ML-r²SCAN predicts that Cr<sub>3</sub>TiGe<sub>2</sub>N<sub>2</sub> [P3m1] has a P-wave velocity V<sub>P</sub> of 6.4 km/s.